{"compound": "KAsF6", "space_group": "No. 148", "system": "carbon at the arsenic position", "method": "ML-hybrid DFT (HSE06)", "remark": "further charges may be stable", "transition level above valence band (0/-1) [eV]": 3.09}